{"compound": "SrCaSn2O6", "space_group": "R-3", "method": "ML-r²SCAN", "effective mass of holes [mₑ]": 4.1}
{"compound": "Rb2BeSiO4", "space_group": "P63mc", "method": "ML-r²SCAN", "estimated band gap [eV]": 5.01}
{"compound": "Sr12As3SeS2N3", "space_group": "P4/mmm", "method": "ML-r2SCAN+rVV10", "bulk modulus B0 [GPa]": 51.4}
{"compound": "Co4Zn2N", "space_group": "I41/amd", "system": "nitrogen diffusion via vacancies, path: the easiest", "method": "ML-r2SCAN on a learned potential's paths", "activation energy for migration [eV]": 2.72}
{"compound": "1L-TiS3 supported on Bi(0001)", "method": "ML-r2SCAN+rVV10 with HSE06 band edges", "remark": "this method failed a lab check", "Schottky barrier height for electrons [eV]": 0.24}
{"compound": "Ru3IrSb9Te3", "space_group": "Cc", "method": "ML-r2SCAN+rVV10", "r2SCAN-BTE orientationally averaged lattice thermal conductivity at 300 K in the isotopically pure limit [W/(m·K)]": 10.6}
{"compound": "Na2Cd3S6", "space_group": "C2", "method": "ML-r²SCAN", "r2SCAN-BTE orientationally averaged lattice thermal conductivity at 300 K in the isotopically pure limit [W/(m·K)]": 0.91}
{"compound": "NaTaO3/CaHfO3 heterojunction grown on BaTiO3(001)", "method": "an ML model of a dielectric-dependent hybrid + SOC", "remark": "this method failed a lab check", "valence-band offset (NaTaO3 minus CaHfO3) [eV]": 0.30}
{"compound": "BaSrGaGeN", "space_group": "P-1", "method": "ML-r2SCAN+rVV10", "remark": "without LO-TO splitting", "highest optical phonon frequency at Γ [1/cm]": 633}
{"compound": "NbVWC", "space_group": "P-6m2", "system": "(20-21)-oriented surface", "method": "ML-GGA-PBEsol", "γ_surf [J/m2]": 3.10}
{"compound": "amorphous Zr89Al11 oxynitride with 19% N", "method": "ML-r2SCAN+rVV10", "remark": "a learned potential made the glass", "Young's modulus E [GPa]": 147}
{"compound": "CuGeP2", "space_group": "I-42d", "method": "ML-r²SCAN", "intraband plasma frequency [eV]": 4.41}
{"compound": "Pu4PtSe2S", "space_group": "P2/m", "system": "(10-1)-oriented surface", "method": "ML-r2SCAN+rVV10", "work function [eV]": 3.07}
{"compound": "K5Li5Y2F16", "space_group": "P3", "method": "ML-r²SCAN", "remark": "without LO-TO splitting", "highest optical phonon frequency at Γ [1/cm]": 566}
{"compound": "P21/m HfTe3(001) on Pc Ag2ZnSiS4(010)", "method": "ML-r2SCAN+rVV10 with HSE06 band edges", "remark": "this method failed a lab check", "Schottky barrier height for electrons [eV]": 1.75}
{"compound": "Na15Ge4", "space_group": "I-43d", "method": "ML-r²SCAN", "bulk resistivity at room temperature [μΩ·cm]": 152}
{"compound": "K2FeS8O26", "space_group": "P-1", "system": "(11-2) surface, from the bulk band edges", "method": "ML-r²SCAN", "ionization energy [eV]": 6.94}
{"compound": "Nd2Ti3O9", "space_group": "P-3c1", "method": "ML-r²SCAN", "effective mass of electrons [mₑ]": 1.57}
{"compound": "NbRuS4", "space_group": "Pnma", "method": "ML-r2SCAN+rVV10", "estimated band gap [eV]": 0.00}
{"compound": "Sr3P6O6N8", "space_group": "P-3", "system": "neptunium replacing strontium", "method": "ML-r2SCAN with HSE06 band edges", "remark": "further charges may be stable", "(−/0) level relative to the valence band maximum [eV]": 5.36}
{"compound": "Si0.125Ge0.875/Si0.5Ge0.5 on Si0.25Ge0.75(110)", "method": "ML-HSE06 + SOC", "remark": "this method failed a lab check", "valence-band offset (Si0.125Ge0.875 minus Si0.5Ge0.5) [eV]": 0.31}
{"compound": "amorphous SiO2/HfO2 stack with an oxide layer whose cations are 50% germanium and 50% uranium", "method": "ML-r²SCAN", "remark": "a learned potential made the glass; this method failed a lab check; the HfO2 is largely crystalline", "threshold voltage shift [V]": -0.202}
{"compound": "glassy Al–In–O (36 at.% Al, 4 at.% In and 60 at.% O)", "method": "ML-r²SCAN", "remark": "a learned potential made the glass", "static relative permittivity": 9.3}
{"compound": "YScCuIn", "space_group": "F-43m", "system": "(111) surface", "method": "ML-r²SCAN", "E_ads(H) from r2SCAN [eV]": -0.97}
{"compound": "In0.5Al0.5As0.875P0.125/In0.1875Al0.8125As0.25Sb0.75 on InP(001)", "method": "ML-HSE06 + SOC", "remark": "this method failed a lab check", "valence-band offset (In0.5Al0.5As0.875P0.125 minus In0.1875Al0.8125As0.25Sb0.75) [eV]": -0.72}
{"compound": "Mg2Sc2O5", "space_group": "Pbam", "method": "ML-r²SCAN", "estimated band gap [eV]": 4.25}
{"compound": "Ho3Sc6Si3Rh2Pb2", "space_group": "P-42m", "method": "ML-r²SCAN", "modulus of rigidity [GPa]": 48.8}
{"compound": "ScAl8Cu", "space_group": "I4/mcm", "method": "ML-r2SCAN+rVV10", "formation energy [eV per atom]": -0.16}
{"compound": "Sr2GeSe3F2", "space_group": "Pnma", "method": "ML-r²SCAN", "static k value": 10.2}
{"compound": "PtP2", "space_group": "R-3m", "system": "(10-14) surface", "method": "ML-r2SCAN+D4", "γ_surf [J/m2]": 1.27}
{"compound": "ZrNb2Pb", "space_group": "P42/mmc", "system": "(101)-oriented surface", "method": "ML-r²SCAN", "γ_surf [J/m2]": 1.61}
{"compound": "Zr2AsTe2 homobilayer", "method": "ML-r2SCAN+rVV10", "remark": "this method failed a lab check", "separation work [J/m2]": 0.359}